Surrogate-model predictions for real and hypothetical materials (not first-principles results)

We ran ML-r²SCAN on a neutral titanium-site vacancy in Sc₂TiRh₅Nb₂ [P4/mbm] (Ti-rich) and found that its E_f is 2.33 eV.
We ran ML-r²SCAN on La₂ScAlS₆ [P2₁/c] (temperature: 300) and found that its directionally averaged lattice thermal conductivity κ_l at 300 K for a monoisotopic composition (Peierls–Boltzmann equation, r2SCAN) is 2.24 W/m·K.
We ran ML-r2SCAN+rVV10 with HSE06 band edges on Te vacancy in CaMgHg2Te4 [P3m1] (in the growth that favours it most) (remark: further charges may be stable) and found that its defect formation energy E^f for a mid-gap Fermi level is 1.22 eV.
We ran ML-HSE06 on a learned potential's paths on interstitial scandium diffusion in Sc₂WS₃O₃ [P2₁2₁2₁] (ion charge: 3, path: the easiest) and found that its migration barrier E_m is 1.37 eV.
When Mg₂GeSe₄ [Cmmm] (temperature: 300) is calculated with ML-r2SCAN+rVV10, the directionally averaged lattice thermal conductivity κ_l at 300 K for a monoisotopic composition (Peierls–Boltzmann equation, r2SCAN) is 3.9 W/m·K.
When HgSO4 [P-1] is calculated with ML-r²SCAN, the CBM effective mass is 0.51 m0.
When the (010) surface of NbNiB [Cmcm] is calculated with ML-RPBE, the E_ads(O) from RPBE is -0.96 eV.
We ran ML-r²SCAN on Ba₂NiO₃ [Immm] and found that its average linear thermal expansivity at T = 300 K is 13.1 ppm/°C.
When the Pt (110)/GaS monolayer contact is calculated with ML-r2SCAN+rVV10 with HSE06 band edges (remark: this method failed a lab check), the Φ_Bn is 1.03 eV.
When monolayer PbI2 on ZrSiSe is calculated with ML-r2SCAN+rVV10 with HSE06 band edges (remark: this method failed a lab check), the Φ_Bn is 0.70 eV.
When amorphous Al0.8Dy0.2O1.5 on 4H-SiC is calculated with ML-r2SCAN with hybrid band edges (remark: a learned potential made the glass; this method failed a lab check; 4f levels left out), the conduction band discontinuity (insulator relative to the semiconductor) is 0.91 eV.
We ran ML-r²SCAN on Zr₃As₂ [Pnma] (remark: without LO-TO splitting) and found that its highest-frequency Γ mode without LO–TO splitting is 263 cm⁻¹.
When CaCoF₆ [R3̄] is calculated with ML-r2SCAN+U, the shear elastic modulus is 16.0 GPa.
When amorphous Si₀.₆₆B₀.₁₉P₀.₁₅O₁.₉₈ is calculated with ML-r²SCAN (remark: a learned potential made the glass), the static dielectric constant is 3.85.
We ran an ML model of the study of a defect (r2SCAN, against HSE06's band edges) on Zr on Ta's site in La3TaO7 [Cmcm] (remark: further charges may be stable) and found that its E_form (mid-gap Fermi level, growth conditions favoring the defect) is -0.78 eV.
We ran ML-r²SCAN on a neutral S vacancy in MgGa2S4 [P-42m] (S-rich) and found that its E_f is 3.01 eV.